Approximate values: calculated results with some random noise added.

Going by approximate DFT-HSE06, the metastable ε(+1/0) − E<sub>v</sub> for N on C's site next to P on Si's site in 4H-SiC (P63mc) should be 2.03 eV.
For the metastable ε(+2/+1) − E<sub>v</sub> for a N atom occupying an O lattice site neighboring an Al atom occupying an Y lattice site in C-type yttrium sesquioxide, the approximate DFT-r2SCAN value is about 2.07 eV.
Using approximate DFT-HSE06, we find that the metastable ε(-2/-3) − E<sub>v</sub> for a C atom occupying an O lattice site neighboring a C atom occupying an Al lattice site in corundum (aluminum(III) oxide) (remark: a level of C_Al–C_O may be missing) is 5.3 eV.
In the approximate DFT-r2SCAN description of a Ti atom occupying a Hf lattice site neighboring a Ba atom occupying a Hf lattice site in monoclinic hafnium(IV) oxide, the metastable ε(-1/-2) − E<sub>v</sub> is 0.84 eV.
The metastable ε(-4/-5) − E<sub>v</sub> obtained with approximate PBE0 for a Ta atom occupying a Hf lattice site neighboring a C atom occupying an O lattice site in o-hafnium(IV) oxide (#29) (remark: some electrons of C_O–Ta_Hf(-5) may be the host's own; C_O–Ta_Hf(-5) may not be converged) is about 6.37 eV.
According to approximate DFT-HSE06, the metastable ε(-1/-2) − E<sub>v</sub> for Ca on La's site next to a vacancy of Al in rhombohedral LaAlO3 (R-3c) equals 1.43 eV.
For the P vacancy neighboring a N atom occupying a P lattice site in indium monophosphide, we find the approximate DFT-HSE06 metastable ε(+1/0) − E<sub>v</sub> to be about 0.94 eV.
System: a Zn atom occupying an Al lattice site neighboring a Ge atom occupying an Al lattice site in sapphire (aluminum(III) oxide) (remark: some electrons of Ge_Al–Zn_Al(-4) may be the host's own; Ge_Al–Zn_Al(-4) may not be converged); functional: approximate DFT-r2SCAN; metastable ε(-3/-4) − E<sub>v</sub>: 6.98 eV.
Here the metastable ε(+4/+3) − E<sub>v</sub> for the O vacancy neighboring a N atom occupying an O lattice site in anatase titanium(IV) oxide (#141) (remark: a level of N_O–v_O may be missing) is given by approximate DFT-HSE06 as about 2.6 eV.
For the metastable ε(-1/-2) − E<sub>v</sub> for a P atom occupying a Si lattice site neighboring a C atom occupying a Si lattice site in beta-trisilicon tetranitride (#176), the approximate DFT-r2SCAN value is about 3.61 eV.
For the metastable ε(+6/+5) − E<sub>v</sub> for a C atom occupying an O lattice site in A-type lanthanum sesquioxide (remark: the host may rearrange around C_O(+6); C_O(+6) may not be converged), the approximate DFT-r2SCAN value is about 2.3 eV.
Going by approximate DFT-r2SCAN, the metastable ε(+2/+1) − E<sub>v</sub> for a Se atom occupying a P lattice site neighboring an O atom occupying a P lattice site in indium monophosphide should be about 0.67 eV.
Estimated metastable ε(-1/-2) − E<sub>v</sub> for a Si atom occupying a Hf lattice site neighboring an Al atom occupying a Hf lattice site in ordered Hf<sub>0.5</sub>Zr<sub>0.5</sub>O<sub>2</sub> (#7, an ordered alloy) (approximate DFT-r2SCAN): about 4.27 eV.
With approximate DFT-r2SCAN, the metastable ε(-3/-4) − E<sub>v</sub> for interstitial O next to interstitial O in monoclinic HfO2 (P21/c) (remark: O_i–O_i(-4) may not be converged) is 1.69 eV.
For the metastable ε(+3/+2) − E<sub>v</sub> of a Nb atom occupying a Zr lattice site neighboring a N atom occupying an O lattice site in m-zirconium(IV) oxide, approximate DFT-r2SCAN yields 0.9 eV.
For the metastable ε(-1/-2) − E<sub>v</sub> of a Ga atom occupying a Zr lattice site neighboring a Ga atom occupying a Zr lattice site in m-zirconium(IV) oxide, approximate DFT-HSE06 yields 1.0 eV.
